compound & space group & system & theory & remark & result \\
\hline
amorphous yttrium aluminum hafnium oxide (Al/(Y+Al+Hf) = 0.39, Hf/(Y+Al+Hf) = 0.16) & - & - & ML-r2SCAN+rVV10 & a learned potential made the glass & density 5.3 g/cm³ \\
Ti5Zn2 & C2/m & (20-1) surface & ML-r²SCAN & - & work function Φ 4.0 eV \\
nickel ditelluride contact to 1L gallium(II) sulfide & - & - & ML-r2SCAN+rVV10 with HSE06 band edges & this method failed a lab check & electron Schottky barrier 1.0 eV \\
ditungsten boride/F-terminated diamond(001) & - & - & ML-r²SCAN & - & interfacial energy -0.9 J m-2 \\
monoclinic Zr3Pd2Ge4 & C2/m & - & ML-r²SCAN & - & plasma frequency ωp 2.6 eV \\
Hf6ReCa2 & P-62m & (21-30) surface & ML-r2SCAN+rVV10 & - & surface energy 1.4 J m-2 \\
Ti4TaAl3 & P-31m & (10-10) surface & ML-r²SCAN & - & surface energy 2.2 J m-2 \\
interface between strontium(111) and lanthanum indate (001) & - & - & ML-r2SCAN+rVV10 with HSE06 band edges & - & electron Schottky barrier 0.8 eV \\